Surrogate-model predictions

[ML-estimated r²SCAN+rVV10] P63/mmc La(0001) on Pm-3m HoMg(110): work of separation (WoS) = 1.78 J/m²
[ML-estimated r²SCAN+rVV10] tetragonal Sn(110) deposited on L10 NbIr(110): work of separation (WoS) = 3.14 J/m²
[ML-estimated r²SCAN+rVV10] orthorhombic perovskite SrRuO3(100) deposited on cubic AlP(110) (remark: this method failed a lab check: work of separation): work of separation (WoS) = 2.21 J/m²
[ML-estimated r²SCAN+rVV10] C2/m Nb6C5(021) on I4/mmm La2BiO2(103): work of separation (WoS) = 2.03 J/m²
[ML-estimated r²SCAN+rVV10] I4/mcm CuAl2(110) on I41/amd ScPO4(110) (remark: this method failed a lab check: work of separation): work of separation (WoS) = 0.71 J/m²
[ML-estimated r²SCAN+rVV10] cubic Ge(100) deposited on orthorhombic Rb2Se3(110): work of separation (WoS) = 0.69 J/m²
[ML-estimated r²SCAN+rVV10] Hf(0001) on Ta-ended Ta2N(0001) (ε-Fe2N structure) (remark: this method has passed no lab check, and failed one on pairs that react): interfacial cleavage energy = 4.97 J/m²
[ML-estimated r²SCAN+rVV10] tetragonal Bi2O2Te(103) deposited on cubic SnF3(110): work of separation (WoS) = 0.45 J/m²
[ML-estimated r²SCAN+rVV10] hexagonal La(0001) deposited on FeB-type ZrGe(110): work of separation (WoS) = 2.25 J/m²
[ML-estimated r²SCAN+rVV10] pyrochlore Bi2Ir2O7(111) deposited on tetragonal RbN3(100) (remark: this method failed a lab check: work of separation): work of separation (WoS) = 0.63 J/m²
[ML-estimated r²SCAN+rVV10] rhombohedral Ni3Se2(10-11) deposited on cubic ScSb(100): work of separation (WoS) = 1.37 J/m²
[ML-estimated r²SCAN+rVV10] orthorhombic Sc2S3(001) deposited on tetragonal GeO2(100): work of separation (WoS) = 0.54 J/m²